At the ML-r2SCAN level, a hexagonal Cu3W(0001) slab [P63/mmc] shows a meta-GGA (r2SCAN) adsorption energy for *H of -0.68 eV.
At the ML-RPBE level, the (10-1) surface of Y7Fe4C9 [C2/m] shows a nitrogen adsorption energy calculated with the RPBE functional of -1.13 eV.
At the ML-RPBE level, the (31-1) surface of Cu5Mn7 [C2/m] shows a carbon adsorption energy calculated with the RPBE functional of 2.09 eV.
According to ML-RPBE, a hexagonal GaAuZr(10-10) slab [P63/mmc] has a ΔE_CO* (RPBE) of -1.54 eV.
At the ML-r2SCAN level, the (001) surface of Sr4Pt [P4/nmm] shows a meta-GGA (r2SCAN) adsorption energy for *H of -0.62 eV.
At the ML model of the study of adsorption in HSE06 (starting from r²SCAN's structures) level, a monoclinic AlCdLa(100) slab [C2/m] shows a hybrid-DFT (HSE06) adsorption energy for *H of -0.45 eV.
According to an ML model of the study of adsorption in HSE06+D4 (starting from r²SCAN's structures), an orthorhombic Zr2SrBaO6(110) slab [Imm2] has a H adsorption energy (HSE06+D4) of 0.74 eV.
According to ML-RPBE, a cubic Mn7Cr(111) slab [Fm-3m] has a ΔE_CO* (RPBE) of -1.57 eV.
At the ML-r2SCAN level, a tetragonal AlZnW4(101) slab [P4/mcc] shows a meta-GGA (r2SCAN) adsorption energy for *H of -1.01 eV.
According to ML-RPBE, the (14-1) surface of Fe3Ir [P2/m] has a ΔE_CH3* (RPBE) of 0.54 eV.
According to ML-RPBE, the (130) surface of Ba3CuAg [C2/m] has a carbon adsorption energy calculated with the RPBE functional of 2.97 eV.
At the ML-RPBE level, the (100) facet of orthorhombic LaYO3 (lanthanum yttriate) [Pnma] shows a ΔE_CO* (RPBE) of -0.49 eV.
At the ML-RPBE level, a trigonal Al2Rh2Si(0001) slab [P-3m1] shows an oxygen adsorption energy calculated with the RPBE functional of -0.38 eV.
At the ML-RPBE level, the (01-11) surface of La4Al7CuPt2 [P-3m1] shows a chlorine adsorption energy calculated with the RPBE functional of -2.27 eV.
At the ML model of the study of adsorption in HSE06 (starting from r²SCAN's structures) level, a monoclinic Mo2TcTi3As4(012) slab [Pm] shows an energy of adsorption of CO from the Heyd–Scuseria–Ernzerhof (HSE06) functional of -2.30 eV.
At the ML-RPBE level, a rhombohedral Mo8Ba7O31(0001) slab [R-3m] shows an oxygen adsorption energy calculated with the RPBE functional of 3.74 eV.